1. amorphous S91Si9: ML-r²SCAN+D3 (remark: a learned potential made the glass) estimated band gap excluding tail states 2.62 eV
2. Sr2Sn2P4Rh2O19 (space group P-1): ML-r2SCAN (remark: without LO-TO splitting) highest-frequency Γ mode without LO–TO splitting 1147 cm⁻¹
3. AlW3N6 (space group P63/mcm), (11-22) facet: ML-r2SCAN vacuum work function 5.74 eV
4. La2Rh3C2 (space group P21/c), (10-2) facet: ML-r2SCAN vacuum work function 2.85 eV
5. Ca8NiTe2S7 (space group P21/m), Fe on Ni's site: ML-r²SCAN with HSE06 band edges (remark: further charges may be stable) (0/+) thermodynamic transition level above the valence band edge 0.82 eV
6. LiBa2Ag3O6 (space group P-1), (010) facet, from the bulk band edges: ML-HSE06 IP 4.69 eV
7. junction between InxGa1−xAs (x = 0.125) and InxGa1−xP (x = 0.8125), (001) orientation, at the in-plane lattice constant of In0.9375Al0.0625As: ML-HSE06 with spin–orbit coupling (remark: this method failed a lab check) VBM of In0.125Ga0.875As relative to In0.8125Ga0.1875P 0.46 eV
8. BaZrF6 (space group Fm-3m): ML-r2SCAN high-frequency dielectric constant ε∞ 1.89
9. Sc3Ni3Al (space group Cmcm): ML-r2SCAN estimated electronic band gap 0.00 eV
10. CuV2O6 (space group Pmna): ML-r2SCAN hole eff. mass 9.6 m_0
11. Li(110) on Ti5Si3(10−10) (Mn5Si3 structure): ML-r²SCAN+rVV10 (remark: this method failed a lab check) interfacial cleavage energy 1.99 J/m2
12. Zr2WAl (space group Fm-3m), (210) facet: ML-r2SCAN vacuum work function 3.76 eV
13. CoSi2(111)/ML phosphorene junction: ML-r²SCAN+rVV10 energy per unit area to separate the interface into unrelaxed slabs 1.28 J/m2
14. Mn2CoCuBO7 (space group P-1), (01-1) facet: ML-r²SCAN+U IP 5.95 eV
15. Ta9Mo (space group Cmmm): ML-r2SCAN bulk modulus B 207 GPa
16. Cu2ZnSiTe3S (space group Cm), H(i), under the most favorable growth conditions for the defect: ML-r²SCAN with HSE06 band edges (remark: further charges may be stable) defect formation energy with EF halfway between the VBM and CBM 1.54 eV
17. K3AuO2 (space group P41212): ML-PBE0 (remark: without LO-TO splitting) highest-frequency Γ mode without LO–TO splitting 582 cm⁻¹
18. Rb4MgCdP2C2Se12 (space group P-1), (011) surface: ML-r²SCAN+rVV10 IP 4.77 eV
19. V2RhPd (space group P4/mmm): ML-r2SCAN bulk modulus B 201 GPa
20. Ni(111)/CaCO3(10−14): ML-r²SCAN+rVV10 (remark: this method failed a lab check) interfacial cleavage energy 0.76 J/m2
21. Mn4B2S6O25 (space group P213): ML-r²SCAN+U (remark: without LO-TO splitting) highest-frequency Γ mode without LO–TO splitting 1406 cm⁻¹
22. junction between β-Ga2O3 and β-(AlxIn1−x)2O3 (x = 0.75), (−201) orientation, at the in-plane lattice constant of β-In0.25Ga1.75O3: an ML model of a dielectric-dependent hybrid with spin–orbit coupling (remark: this method failed a lab check) CBM of β-Al1.5In0.5O3 relative to β-Ga2O3 1.08 eV
23. amorphous S88Sn12: ML-r²SCAN+rVV10 (remark: a learned potential made the glass) ΔE_form -0.04 eV atom⁻¹
24. fcc Rb, isolated W impurity: ML-r2SCAN heat of solution with respect to the pure elemental solute 2.83 eV